ML-r2SCAN+U gives Co1 O7 P2 Sr1 (No. 2) an asymptotic Curie temperature of -5 K.
ML-DFT-r2SCAN gives Ca2HoSi2Ni (P31m) a bare conduction-electron plasma energy E<sub>p</sub> of 2.88 eV.
ML-DFT-r2SCAN predicts that P1 Rh3 (No. 140) has an optical reflectivity R at 650 nm of 61.8 %.
ML-r2SCAN+U+rVV10 and HSE06 gives K4 O12 Pu1 U3 (No. 229) a highest polar longitudinal optical phonon frequency of 756 cm^-1.